Estimated by a model fitted to DFT

P63/mmc Re(10-11) on Fm-3m Pt(110) by ML-predicted r2SCAN+rVV10 => work of separation W<sub>sep</sub> 5.7 J/m^2
P-3m1 ZrTe2(0001) on P41212 SiO2(001) by ML-predicted r2SCAN+rVV10 (remark: this method failed a lab check: work of separation) => work of separation W<sub>sep</sub> 0.4 J/m^2
orthorhombic WTe<sub>2</sub>(001) deposited on trigonal Ta<sub>2</sub>N(10-10) by ML-predicted r2SCAN+rVV10 => work of separation W<sub>sep</sub> 1.4 J/m^2
Pnnm In4Se3(010) on I-42d MgSiAs2(001) by ML-predicted r2SCAN+rVV10 => work of separation W<sub>sep</sub> 0.5 J/m^2
hexagonal Zr(0001) deposited on rhombohedral GeSb<sub>2</sub>Te<sub>4</sub>(0001) by ML-predicted r2SCAN+rVV10 (remark: this method failed a lab check: work of separation) => work of separation W<sub>sep</sub> 1.9 J/m^2
cubic ThTe(110) deposited on cubic LaPt<sub>2</sub>(111) by ML-predicted r2SCAN+rVV10 => work of separation W<sub>sep</sub> 2.2 J/m^2
monoclinic TaS<sub>3</sub>(10-1) deposited on orthorhombic SrY<sub>2</sub>O<sub>4</sub>(101) by ML-predicted r2SCAN+rVV10 (remark: this method failed a lab check: work of separation) => work of separation W<sub>sep</sub> 0.6 J/m^2
cubic Mo(100) deposited on rhombohedral RbSmS<sub>2</sub>(0001) by ML-predicted r2SCAN+rVV10 (remark: this method failed a lab check: work of separation) => work of separation W<sub>sep</sub> 0.3 J/m^2
tetragonal AgAuF<sub>4</sub>(110) deposited on cubic SrTiO<sub>3</sub>(110) by ML-predicted r2SCAN+rVV10 => work of separation W<sub>sep</sub> 0.7 J/m^2
cubic C(110) deposited on monoclinic SrBi<sub>2</sub>O<sub>4</sub>(100) by ML-predicted r2SCAN+rVV10 => work of separation W<sub>sep</sub> 0.7 J/m^2
Fm-3m ScB12(111) on Cmce Ba2PdF6(100) by ML-predicted r2SCAN+rVV10 (remark: this method failed a lab check: work of separation) => work of separation W<sub>sep</sub> 1.5 J/m^2
cubic LaPb<sub>3</sub>(100) deposited on tetragonal Co<sub>2</sub>B(110) by ML-predicted r2SCAN+rVV10 => work of separation W<sub>sep</sub> 3.1 J/m^2
cubic Ag(100) deposited on rhombohedral MgCN<sub>2</sub>(11-20) by ML-predicted r2SCAN+rVV10 (remark: this method failed a lab check: work of separation) => work of separation W<sub>sep</sub> 0.6 J/m^2
trigonal TiSe<sub>2</sub>(0001) deposited on hexagonal TaSi<sub>2</sub>(0001) by ML-predicted r2SCAN+rVV10 => work of separation W<sub>sep</sub> 1 J/m^2
Im-3m W(110) on C2/c Ta6S(10-1) by ML-predicted r2SCAN+rVV10 => work of separation W<sub>sep</sub> 4.8 J/m^2
cubic ScB<sub>12</sub>(110) deposited on orthorhombic YAlO<sub>3</sub>(100) by ML-predicted r2SCAN+rVV10 (remark: this method failed a lab check: work of separation) => work of separation W<sub>sep</sub> 2.4 J/m^2
Pm-3m ScAl3(111) on Fm-3m Pb(100) by ML-predicted r2SCAN+rVV10 => work of separation W<sub>sep</sub> 1.3 J/m^2
Fm-3m Co2MnSi(110) on R-3m KYS2(10-14) by ML-predicted r2SCAN+rVV10 (remark: this method failed a lab check: work of separation) => work of separation W<sub>sep</sub> 1 J/m^2
cubic MgAg(100) deposited on tetragonal Ca<sub>2</sub>ZnN<sub>2</sub>(001) by ML-predicted r2SCAN+rVV10 (remark: this method failed a lab check: work of separation) => work of separation W<sub>sep</sub> 1 J/m^2
tetragonal Cr<sub>5</sub>B<sub>3</sub>(112) deposited on hexagonal Zr(10-10) by ML-predicted r2SCAN+rVV10 => work of separation W<sub>sep</sub> 4.8 J/m^2
cubic LaMg<sub>3</sub>(110) deposited on orthorhombic Sr<sub>2</sub>GeSe<sub>4</sub>(100) by ML-predicted r2SCAN+rVV10 (remark: this method failed a lab check: work of separation) => work of separation W<sub>sep</sub> 1.4 J/m^2
R-3 BaSnF6(10-10) on I41/a CaZnF4(001) by ML-predicted r2SCAN+rVV10 => work of separation W<sub>sep</sub> 0.8 J/m^2
P6/mmm NbB2(0001) on Pnma TcP3(100) by ML-predicted r2SCAN+rVV10 (remark: this method failed a lab check: work of separation) => work of separation W<sub>sep</sub> 5.1 J/m^2
CoAl(110)/YOF(0001) (rhombohedral oxyfluoride type) by ML-predicted r2SCAN+rVV10 (remark: this method failed a lab check: a work of adhesion's change between two substrates) => work of separation W<sub>sep</sub> 0.4 J/m^2